Predictions of a model fitted to DFT for materials that may not exist (not first-principles results):

When ZnCu₂NiMo [#44] is calculated with ML-r2SCAN meta-GGA, the interband ε2 (1.5 eV) is 28.0.
When Sn2Au6Ga3 [P-62m] is calculated with ML-r2SCAN meta-GGA, the interband ε2 (1.5 eV) is 34.8.
We ran ML-r2SCAN+rVV10 on BiAuSr [#5] and found that its interband ε2 (1.5 eV) is 14.6.
When Sn₂Sr₃Li₂ [#71] is calculated with ML-r2SCAN meta-GGA, the interband ε2 (1.5 eV) is 12.5.
When IrNiY₂B₂C₂ [#115] is calculated with ML-r2SCAN meta-GGA, the interband ε2 (1.5 eV) is 18.0.
We ran ML-r2SCAN meta-GGA on CuPd₄Se [#65] and found that its interband ε2 (1.5 eV) is 27.6.
When AlNiCu₂Tm₄ [#166] is calculated with ML-r2SCAN meta-GGA, the interband ε2 (1.5 eV) is 12.9.
We ran ML-r2SCAN meta-GGA on Pt₉Ni₆Cu₃Hf₂ [#187] and found that its interband ε2 (1.5 eV) is 32.1.
When NbMn2Bi5 [I4/mmm] is calculated with ML-r2SCAN meta-GGA, the interband ε2 (1.5 eV) is 31.4.
When In₅S₆ [#163] is calculated with ML-r2SCAN meta-GGA, the interband ε2 (1.5 eV) is 2.66.
We ran ML-r2SCAN meta-GGA on BiRh₉In₂ [#166] and found that its interband ε2 (1.5 eV) is 43.2.
When Pt5Zn3 [Cmmm] is calculated with ML-r2SCAN meta-GGA, the interband ε2 (1.5 eV) is 27.8.